Estimated by a model fitted to DFT

compound & space group & case & theory & result \\
\hline
bixbyite In2O3 & Ia-3 & Li on In's site next to Mo on In's site & ML-predicted HSE06 & binding energy (positive if they attract) (Fermi level at the conduction band's bottom) 1.54 eV \\
quartz-type GeO2 & - & Mn_i defect and the O_i defect side by side & ML-HSE06 & charge-neutral pair binding energy 3.43 eV \\
zinc-blende InP & - & S occupying one P site as a nearest neighbour of B at a site normally held by In & ML-predicted HSE06 & defect-pair binding energy for B_In(0) + S_P(+1) → B_In–S_P(+1) -0.06 eV \\
InGaZnO4 & P2/m & nearest-neighbor pair of a Sr atom occupying a Zn site and Sc substituting for Ga, an ordered alloy & ML-HSE06 & binding energy for all-neutral constituents 0.04 eV \\
hexagonal GaN & - & complex of a Sc_Ga substitution and a Zr atom occupying a Ga site & estimated HSE06 & binding energy of the neutral pair 0.09 eV \\
monoclinic ZrO2 & - & W on the Zr sublattice in the first coordination shell of the C-on-Zr substitution & estimated HSE06 & complex binding energy for total charge -2 0.64 eV \\
β-Ga2O3 & - & C substituting for Ga paired with Ca replacing a Ga atom & ML-estimated HSE06 & binding energy of the complex formed via C_Ga(+1) + Ca_Ga(-1) → C_Ga–Ca_Ga(0) 1.01 eV \\
2H-AlN & - & complex of Br substituting for N and a Co atom at an interstitial site & surrogate HSE06 & complex binding energy, Br_N(0) + Co_i(+1) → Br_N–Co_i(+1) 0.8 eV \\